These calculated values have been blurred a little, so none is exact

| formula | symmetry | system | functional | remark | result |
|---|---|---|---|---|---|
| zinc blende ZnS | #216 | interstitial Mg (Mgᵢ) diffusion, charge state +2 | approximate DFT-HSE06 | - | ΔE_m for 3D migration 1.6 eV |
| ZnTe | F-43m | Au migration by the interstitial mechanism, zinc-blende, charge -1 | approximate DFT-HSE06 | - | ΔE_m for 3D migration 0.27 eV |
| zinc blende GaAs | #216 | interstitial Cu (Cuᵢ) diffusion, charge state +1 | approximate DFT-r2SCAN | - | ΔE_m for 3D migration 0.67 eV |
| garnet Y₃Al₅O₁₂ | #230 | interstitial Sn (Snᵢ) diffusion, charge state +4 | approximate DFT-r2SCAN | r2SCAN's barrier changed by -0.30 eV from the smaller supercell to the larger, so it may not be converged in the cell's size; In r2SCAN a form with the displaced host atom further from the guest, or the host further rearranged, lies up to 0.2 eV below the lowest compact form | ΔE_m for 3D migration 1.5 eV |
| rhombohedral YOF | #166 | diffusion of Y-site Sn via Y vacancies, charge state -2 | approximate DFT-r2SCAN | - | (0 0 1) in-plane migration barrier 3.54 eV |
| 3C-SiC | #216 | interstitial Co (Coᵢ) diffusion, charge state 0, unpaired electrons: 1 | approximate DFT-HSE06 | - | ΔE_m for 3D migration 2 eV |
| β-Ga₂O₃ | #12 | interstitial La (Laᵢ) diffusion, charge state +3 | approximate DFT-r2SCAN | r2SCAN's barrier changed by +0.32 eV from the smaller supercell to the larger, so it may not be converged in the cell's size; In r2SCAN a form with the displaced host atom further from the guest, or the host further rearranged, lies up to 0.8 eV below the lowest compact form; The r2SCAN search in 90 sites also met a path whose top is at only about 1.1 eV | ΔE_m ([0 1 0] direction) 0.92 eV |
| polar orthorhombic HfO₂ | #29 | interstitial Al (Alᵢ) diffusion, charge state +1 | approximate DFT-HSE06 | - | ΔE_m ([0 0 1] direction) 2.69 eV |
| Al2O3 | C2/m | H migration by the interstitial mechanism, θ-phase, charge -1 | approximate DFT-r2SCAN | - | ΔE_m ([0 1 0] direction) 0.78 eV |
| rhombohedral LaAlO₃ | #167 | interstitial Zn (Znᵢ) diffusion, charge state +2 | approximate DFT-r2SCAN | - | ΔE_m for 3D migration 0.89 eV |
| tetragonal SrTiO₃ | #140 | interstitial Ta (Taᵢ) diffusion, charge state +5 | approximate DFT-HSE06 | - | ΔE_m for 3D migration 3.44 eV |
| wurtzite GaN | #186 | interstitial Al (Alᵢ) diffusion, charge state +1 | approximate DFT-HSE06 | - | (0 0 1) in-plane migration barrier 1.03 eV |